Output of a DFT surrogate for materials that may not exist (not calculations):

When Pt2GaAl5 (Pbam) is calculated with ML-r²SCAN, the Poisson ratio is 0.328.
We ran ML-r²SCAN on Ti2NbMn3 (P4/mmm) and found that its Poisson ratio is 0.272.
We ran ML-r²SCAN on La4CuSe2O14H6 (P-1) and found that its Poisson ratio is 0.307.
When Ag2PdLi4 (R-3m) is calculated with ML-r²SCAN, the Poisson ratio is 0.332.
We ran ML-r²SCAN on Sc4MnBiO4 (P-3m1) and found that its Poisson ratio is 0.319.
We ran ML-r²SCAN on ZnNi8 (I4/mmm) and found that its Poisson ratio is 0.299.
We ran ML-r²SCAN on PtCr2TaN (P4/mmm) and found that its Poisson ratio is 0.254.
When Ga3ZnSr (I-4m2) is calculated with ML-r²SCAN, the Poisson ratio is 0.229.
When Ta3VMn4 (P4/mmm) is calculated with ML-r²SCAN, the Poisson ratio is 0.262.
We ran ML-r²SCAN on MgN3O9 (Cc) and found that its Poisson ratio is 0.278.
We ran ML-r²SCAN on Ti2MoHf (P4/mmm) and found that its Poisson ratio is 0.403.
We ran ML-r2SCAN+rVV10 on Ca6PdSe5 (C2/m) and found that its Poisson ratio is 0.231.
When LaZn11Ge (C2/m) is calculated with ML-r²SCAN, the Poisson ratio is 0.268.
When Ti2VS (P312) is calculated with ML-r²SCAN, the Poisson ratio is 0.290.
We ran ML-r²SCAN on Ga3Rh4MnBa2 (Immm) and found that its Poisson ratio is 0.326.
We ran ML-r²SCAN on RbLaF4 (P4/mmm) and found that its Poisson ratio is 0.307.